All values below are estimates from a machine-learned model of what the named method would give, not calculations or measurements. Some random noise has been added.

For a system consisting of Si-site vanadium complexed with a Hf interstitial in disilicon dinitride oxide (Cmc2<sub>1</sub>, No. 36), the ML-HSE06 association energy (isolated defects minus complex) for neutral pair from neutral constituents is 3.0 eV.
The predicted pair binding energy (positive if bound) for neutral pair from neutral constituents for the fluorine–fluorine complex (F_O–F_O) in bromellite (beryllia), using ML-HSE06, is about 0.9 eV.
The ML-HSE06 functional places the pair binding energy (positive means attraction) for neutral pair from neutral constituents for Bi on Sn's site next to H on O's site in alpha-SnO (P4/nmm) at about 0.6 eV.
Method: ML-HSE06; property: E$_{b}$ (positive = bound) for neutral pair from neutral constituents; structure: the P–Mo complex ($\mathrm{P_{O}}$–$\mathrm{Mo_{i}}$) in sinoite (N$_{2}$OSi$_{2}$); value: 4.5 eV.
Applied to a vacancy of B next to interstitial Au in h-BN (P63/mmc), ML-HSE06 gives the complex binding energy (neutral pair from neutral constituents, positive = bound) as 5.61 eV.
We consider the Ni-Cr pair (Ni_i–Cr_C) in carbon (Fd-3m), for which the ML-HSE06 complex binding energy (positive means attraction) for neutral pair from neutral constituents is 4.77 eV.
What does ML-HSE06 give for the complex binding energy for neutral defects (isolated defects minus complex) of a nearest-neighbor Cᵢ–Taᵢ pair in zinc blende indium monophosphide (F4̄3m)? 3.1 eV.
Property: binding energy (positive if they attract) (between neutral defects); system: a vacancy of Si next to W on Si's site in 3C-SiC (F-43m); ML-HSE06 value: 1.4 eV.
The entry for the nearest-neighbour configuration of the Ti-on-Mo substitution and a single Mo adatom in single-layer MoSe$_2$ (remark: all defects neutral) records the ML-HSE06 defect-pair binding energy as 1.6 eV.
Within the ML-HSE06 approximation, the binding energy (positive if they attract) (between neutral defects) for Au_Zn-B_i in zinc selenide takes the value 3.5 eV.
Next is the V_N–Nbᵢ pair in c-BN, where ML-HSE06 puts the pair binding energy for neutral pair from neutral constituents (positive means attraction) at 7.5 eV.
